Throughout this document, values are a machine-learned model's estimates of what the named functional would produce, not calculations or measurements. Some random noise has been added.

For an interstitial Ag atom at the buried interface of NbSi2-covered SiGe(110) (remark: an idealized interface), the interfacial segregation energy at the ML-predicted r2SCAN level of theory is -2.48 eV.
Q: What is the ML-predicted r2SCAN dopant segregation energy (positive if the dopant prefers the semiconductor interior to every interface site) for an interface between V3Si (A15) and SiGe(110) containing P on the Si sublattice (remark: an idealized interface)? A: -1.9 eV.
When an interface between Na and Si(110) containing an interstitial Au atom (remark: an idealized interface) is treated with ML-predicted r2SCAN, the best-site segregation energy (interface minus semiconductor interior) is -2.43 eV.
Note that the ML-predicted r2SCAN dopant segregation energy (positive if the dopant prefers the semiconductor interior to every interface site) for substitutional B sitting between the HfGa3 (relaxed from COD 1522705) film and the Si(110) surface (remark: an idealized interface) is -1.2 eV.
Within ML-predicted r2SCAN, the best-site segregation energy (interface minus semiconductor interior) for La2Ni3 on Si(001) with Be on a host lattice site at the interface (remark: an idealized interface) comes to -1.60 eV.
According to ML-predicted r2SCAN, the best-site segregation energy (interface minus semiconductor interior) for interstitial Cu in the interfacial region of LaB6 (relaxed from COD 2104747)/Si(111) (remark: an idealized interface) equals about -1.11 eV.
The predicted minimum segregation energy (interface minus semiconductor interior, at the most favourable site) for interstitial Zr at the Ge(001) face beneath a layer of Pb (remark: an idealized interface), using ML-predicted r2SCAN, is -1.96 eV.
The entry for a single Sb atom replacing Si at the BeAu/Si(001) interface (remark: an idealized interface) records the ML-predicted r2SCAN dopant segregation energy as about -1.5 eV.
